Estimates for ideal, clean interfaces

ML-predicted r2SCAN+rVV10 gives orthorhombic CaTiO$_3$(010) on top of α-CdP$_2$(110) a work of separation (WoS) of 0.69 J m-2.
ML-predicted r2SCAN+rVV10 predicts that fcc Ag(100) on top of cubic Mo$_3$Ga(111) has a work of separation (WoS) of 2.68 J m-2.
ML-predicted r2SCAN+rVV10 predicts that cubic HfN(100) on top of monoclinic ZnV$_2$O$_6$(201) (remark: this method failed a lab check: work of separation) has a work of separation (WoS) of 2.72 J m-2.
ML-predicted r2SCAN+rVV10 gives Fm-3m VN(100) on Fm-3m Ni(111) a work of separation (WoS) of 2.81 J m-2.
ML-predicted r2SCAN+rVV10 gives Cmcm BaPd(010) on P3112 V6C5(0001) a work of separation (WoS) of 1.85 J m-2.
ML-predicted r2SCAN+rVV10 gives Fm-3m PtIn2(110) on Pnma Sr2Ge(100) (remark: this method failed a lab check: work of separation) a work of separation (WoS) of 1.3 J m-2.
ML-predicted r2SCAN+rVV10 predicts that CuPd(110) deposited on MgB-terminated MgB$_2$(10$\bar{1}$4) (aluminium diboride type) (remark: this method has passed no lab check, and failed one on pairs that react) has an interfacial cleavage energy of 3.18 J m-2.
ML-predicted r2SCAN+rVV10 predicts that monoclinic ZnWO$_4$(010) on top of cubic CaO(100) has a work of separation (WoS) of 1.05 J m-2.
ML-predicted r2SCAN+rVV10 gives Nb(110) on CeO2(111) (fluorite structure) (remark: this method failed a lab check: a work of adhesion's change between two substrates) an interfacial cleavage energy of 3 J m-2.
ML-predicted r2SCAN+rVV10 predicts that WC-type ZrTe(11$\bar{2}$0) on top of CsCl-type SmRh(100) has a work of separation (WoS) of 2.83 J m-2.
ML-predicted r2SCAN+rVV10 predicts that Cc Cu2SiSe3(010) on Pm-3m Na3OCl(110) has a work of separation (WoS) of 0.35 J m-2.
ML-predicted r2SCAN+rVV10 predicts that Fm-3m NdS(100) on P42/mnm MnO2(100) (remark: this method failed a lab check: work of separation) has a work of separation (WoS) of 2.19 J m-2.
ML-predicted r2SCAN+rVV10 gives rutile RuO$_2$(110) on top of cubic GaN(110) (remark: this method failed a lab check: work of separation) a work of separation (WoS) of 0.98 J m-2.
ML-predicted r2SCAN+rVV10 predicts that Re(0001) deposited on Si-terminated Mo$_3$Si(110) (A15 type) (remark: this method has passed no lab check, and failed one on pairs that react) has an interfacial cleavage energy of 4.82 J m-2.
ML-predicted r2SCAN+rVV10 predicts that cubic Pd$_3$Sn(111) on top of L12 ThRh$_3$(100) has a work of separation (WoS) of 3.35 J m-2.
ML-predicted r2SCAN+rVV10 predicts that CuPd(110) deposited on V-terminated V$_3$Si(001) (A15 type) (remark: this method has passed no lab check, and failed one on pairs that react) has an interfacial cleavage energy of 3.87 J m-2.
ML-predicted r2SCAN+rVV10 gives cubic BaSnO$_3$(100) on top of orthorhombic PdSe$_2$(001) a work of separation (WoS) of 0.68 J m-2.
ML-predicted r2SCAN+rVV10 gives orthorhombic GdAlO$_3$(110) on top of paraelectric BaAl$_2$O$_4$(0001) a work of separation (WoS) of 2.53 J m-2.
ML-predicted r2SCAN+rVV10 predicts that Ag(001) deposited on Ti$_2$N(110) (anti-rutile type) (remark: this method has passed no lab check, and failed one on pairs that react) has an interfacial cleavage energy of 2.55 J m-2.
ML-predicted r2SCAN+rVV10 gives tetragonal PdHg(111) on top of orthorhombic Ag$_3$Sn(100) a work of separation (WoS) of 2.09 J m-2.
ML-predicted r2SCAN+rVV10 predicts that Fd-3m YRh2(111) on P63/mmc Ti(10-10) has a work of separation (WoS) of 4.55 J m-2.
ML-predicted r2SCAN+rVV10 predicts that tetragonal AgInS$_2$(101) on top of cubic Xe(110) has a work of separation (WoS) of 0.18 J m-2.
ML-predicted r2SCAN+rVV10 gives Pb(001) deposited on B-terminated Ta$_2$B(001) (CuAl2 type) (remark: this method has passed no lab check, and failed one on pairs that react) an interfacial cleavage energy of 1.8 J m-2.
ML-predicted r2SCAN+rVV10 gives C15 PrMg$_2$(111) on top of orthorhombic Cu$_3$Sn(100) a work of separation (WoS) of 2.13 J m-2.